Crystal, Space group, Functional, Remark, Result
K2BeSe2, Ibam, ML-r2SCAN+rVV10, -, bulk modulus K 28.5 GPa
Ga15Ge1Sb10S74 glass, -, ML-hybrid DFT (HSE06), a learned potential made the glass, estimated band gap (tail states excluded) 2.04 eV